crystal  symmetry  case  theory  remark  result
NH4Ni(HCO2)3  P63  C migration by the vacancy mechanism, charge: 2, path: the easiest  ML-r2SCAN on a learned potential's paths  -  E_mig 1.30 eV
crystalline V3Ti on amorphous Al2O3  -  -  ML-r2SCAN meta-GGA  a learned potential made the glass  work of adhesion Wad for rigid separation 3.95 J/m^2
amorphous Te67Nb25Sr8 oxide  -  -  ML-r2SCAN+rVV10  a learned potential made the glass  ΔEf -1.74 eV/atom
Ag5Zn4Al intermetallic  P4/mmm  (1 1 2) facet  ML-r2SCAN meta-GGA  -  surface formation energy 0.97 J/m^2
barium selenide (BaSe)  Fm-3m  H_i  ML-HSE06 hybrid DFT  further charges may be stable  (+/0) thermodynamic transition level above the valence band edge 1.80 eV
lithium thallium vanadium oxide (Li3Tl2V4O12)  Cmmm  (1 0 0) facet  ML-r2SCAN meta-GGA  -  surface formation energy 0.31 J/m^2
HfGa2/Si(111) metal-semiconductor junction  -  -  ML-r2SCAN meta-GGA  -  interfacial energy γ 0.85 J/m^2
potassium (K)  R-3m  single yttrium impurity atom  ML-r2SCAN+rVV10  -  ΔH_sol (elemental solute reference) 1.19 eV
NiTe2/ML Bi2Se3 junction  -  -  ML-r2SCAN+rVV10  -  work of adhesion W_adh for rigid separation 0.29 J/m^2
ordered RbI0.6Br0.4  C2/m  -  ML-r2SCAN+rVV10  -  hole mass 3.7 m₀
BiTiBO5  R-3m  neutral V_B, at the B-rich extreme  ML-r2SCAN meta-GGA  -  formation energy 8.62 eV
AlP/Al0.0625Ga0.9375P on GaP(001)  -  -  ML-HSE06+SOC  this method failed a lab check  ΔEc (Al0.0625Ga0.9375P relative to AlP) 0.58 eV